Learned estimates of DFT results for known or invented materials (not calculations).

| Crystal | Theory | Remark | Schottky barrier Φn [eV] |
|---|---|---|---|
| single-layer WS2/Ni(111) | ML-r2SCAN+rVV10 with HSE06 band edges | this method failed a lab check | 0.82 |